Estimated by a model fitted to DFT

* Bi2Ti4O11(20-1) grown on GaSe(0001) (P6_3/mmc): ML-predicted r2SCAN+rVV10 separation work 0.22 J/m²
* Fd-3m Si(100) on P42/mnm MnO2(100): ML-predicted r2SCAN+rVV10 separation work 2.97 J/m²
* Cmcm ScSi(001) on Pmn21 Cu2CdGeS4(010): ML-predicted r2SCAN+rVV10 (remark: this method failed a lab check: work of separation) separation work 1.29 J/m²
* P42/mnm SnO2(100) on Pnnm OsSb2(101): ML-predicted r2SCAN+rVV10 separation work 1.35 J/m²
* Pd(111) grown on hexagonal CdS(0001)A: ML-predicted r2SCAN+rVV10 (remark: this method failed a lab check: work of separation) separation work 1.83 J/m²
* TaSi2(0001) grown on TlBr(110): ML-predicted r2SCAN+rVV10 (remark: this method failed a lab check: work of separation) separation work 0.98 J/m²
* P63/mmc WB2(10-12) on Fm-3m NaBr(100): ML-predicted r2SCAN+rVV10 (remark: this method failed a lab check: work of separation) separation work 0.64 J/m²
* rhombohedral Ga2O3(01-12) grown on BaF2(110): ML-predicted r2SCAN+rVV10 separation work 0.89 J/m²
* NbTe2(20-1) grown on CoSi2(111): ML-predicted r2SCAN+rVV10 separation work 0.76 J/m²
* PtGe2(110) grown on Co2Al9(001): ML-predicted r2SCAN+rVV10 separation work 2.2 J/m²
* LaZn(100) grown on CoAl2O4(100): ML-predicted r2SCAN+rVV10 (remark: this method failed a lab check: work of separation) separation work 3.3 J/m²
* Rh(110) grown on Fe2B(101): ML-predicted r2SCAN+rVV10 separation work 4.31 J/m²